tetragonal CsLaAg4I8 (#82) by ML-r2SCAN → high-frequency dielectric constant ε∞ (r2SCAN) 4.4
copper containing dissolved tellurium at 550 kelvin by ML-r2SCAN → grain boundary segregation free energy -0.9 eV
monoclinic BaZnCo4Ir3Pt2 (#12) by ML-r2SCAN → free-carrier plasma frequency 2.9 eV
OsTi on an a-Al2O3 substrate, interfacial oxygen 7 nm⁻² by ML-r2SCAN (remark: a learned potential made the glass; this method failed a lab check) → metal gate effective work function 4.4 eV